Task: estimate the ML-r2SCAN+rVV10 result for Ba6Te5S (C2/m) (at 300 K).
Answer: kL (no isotope scattering) 3.8 W m-1 K-1

Q: What does ML-r2SCAN give for a (11-23)-oriented surface of rhombohedral Ba3GeO (#148)?
A: The WF is 2.15 eV.

Task: estimate the ML-r2SCAN result for Mg/a-Al2O3 (remark: a learned potential made the glass).
Answer: ideal work of separation with unrelaxed surfaces 1.51 J/m^2

Task: estimate the ML-PBE0 result for rhombohedral Ti2AlLiO6 (#148) (remark: without LO-TO splitting).
Answer: top zone-centre optical mode 756 cm⁻¹

Task: estimate the ML-RPBE result for a (0001)-oriented surface of hexagonal Cu6Ir6Ti (#191).
Answer: ΔE_OH* (RPBE) 0.27 eV

Task: estimate the ML-r2SCAN result for Gd12Al12Ge9O47 (P-1).
Answer: formation energy per atom -3.01 eV per atom

Task: estimate the ML-r2SCAN+rVV10 with HSE06 band edges result for cubic Fe4N (111) deposited on cubic La2O3 (110) (remark: this method failed a lab check).
Answer: electron barrier height 1.69 eV

Task: estimate the ML-r2SCAN result for monoclinic YCa2Si2SbO10 (#5) (remark: without LO-TO splitting).
Answer: top zone-centre optical mode 978 cm⁻¹

Q: What does ML-r2SCAN with HSE06 band edges give for Pt3Sn on β-Ga2O3(100) (remark: this method failed a lab check)?
A: The electron barrier height is 0.73 eV.

Q: What does ML-r2SCAN give for the (100) surface of TiRhCu (Pnma)?
A: The surface energy is 2.03 J/m^2.

Q: What does ML-r2SCAN+rVV10 with HSE06 band edges give for a Pt substitutional on In (Pt_{In}) in rhombohedral In4CdP4Se (#160) (defect formation energy minimized over growth conditions) (remark: further charges may be stable)?
A: The formation energy with the Fermi level at midgap is 3.02 eV.

Q: What does ML-r2SCAN give for orthorhombic Ba2Ge2In (#71)?
A: The incompressibility is 36.8 GPa.

Q: What does ML-r2SCAN give for a (1 0 1)-oriented surface of tetragonal Al3Zn (#139)?
A: The WF is 4.17 eV.

Q: What does ML-r2SCAN give for orthorhombic SnPtS (#29)?
A: The εs is 23.7.

Q: What does an ML model of a learned potential give for a-Te0.76Ga0.12As0.12?
A: The volumetric mass density is 5.50 g/cm³.

Task: estimate the ML-r2SCAN result for a TaB2/InAlAs2 (001) Schottky junction.
Answer: energy per unit interface area 1.34 J/m^2

Task: estimate the ML-r2SCAN with HSE06 band edges result for a TaSn2/α-Ga2O3 (0001) Schottky junction (remark: this method failed a lab check).
Answer: electron barrier height 1.13 eV

Task: estimate the ML-r2SCAN result for a HfCo/Si (111) Schottky junction, with Pt segregation.
Answer: energy per unit interface area -0.10 J/m^2

Q: What does ML-HSE06 give for Lu3CoGe3 (C2/m)?
A: The estimated energy band gap is 0.00 eV.

Q: What does ML-r2SCAN give for a (0 1 1)-oriented surface of monoclinic KRbI3 (#14)?
A: The IP is 5.62 eV.

Q: What does ML-r2SCAN+rVV10 give for 1L-WS2 contacted by VN (100)?
A: The work of separation without relaxation is 0.57 J/m^2.

Task: estimate the ML-HSE06 + SOC result for CdxMg1−xS (x = 0.25)/HgxZn1−xS (x = 0.125), strained to AlAs0.875Sb0.125 (001) (remark: this method failed a lab check).
Answer: valence band lineup (Cd0.25Mg0.75S measured from Hg0.125Zn0.875S) -0.94 eV

Q: What does ML-r2SCAN+rVV10 with HSE06 band edges give for X1-La2SiO5 (010) covered by tetragonal LaCuOS (001)?
A: The valence band lineup (LaCuOS measured from La2SiO5) is 2.67 eV.

Task: estimate the ML-rev-vdW-DF2 result for orthorhombic Sn3Ti2O10 (#29).
Answer: estimated energy band gap 2.00 eV

Task: estimate the ML model of a dielectric-dependent hybrid + SOC result for PbHfO3/BaTiO3, strained to KTaO3 (001) (remark: this method failed a lab check).
Answer: conduction band lineup (BaTiO3 measured from PbHfO3) -0.37 eV

Q: What does ML-HSE06+D3 give for tetragonal LaZn2CuSe4 (#121)?
A: The formation energy per atom is -1.09 eV per atom.

Task: estimate the ML-HSE06 + SOC result for GaAs1−xPx (x = 0.1875)/AlxGa1−xAs (x = 0.625), strained to GaAs (001) (remark: this method failed a lab check).
Answer: conduction band lineup (Al0.625Ga0.375As measured from GaAs0.8125P0.1875) 0.19 eV

Task: estimate the ML-r2SCAN with HSE06's shift result for a-Ta0.72Si0.23Hf0.05Ox (remark: a learned potential made the glass; this method failed a lab check).
Answer: estimated Tauc optical gap 4.85 eV

Task: estimate the ML-r2SCAN result for CsTlCaSi4O10 (P-1).
Answer: optical dielectric constant 2.74

Task: estimate the ML-HSE06 + SOC result for GaAs/In0.1875Al0.25Ga0.5625As0.25P0.75, strained to GaAs (001) (remark: this method failed a lab check).
Answer: conduction band lineup (In0.1875Al0.25Ga0.5625As0.25P0.75 measured from GaAs) 0.23 eV

Q: What does ML-r2SCAN+rVV10 with HSE06 band edges give for monolayer WSi2N4 on Ga(010) (remark: this method failed a lab check)?
A: The electron barrier height is 1.43 eV.

Task: estimate the ML-r2SCAN+rVV10 with HSE06 band edges result for hexagonal BeO (11-20) covered by tetragonal MgF2 (101).
Answer: valence band lineup (MgF2 measured from BeO) -2.22 eV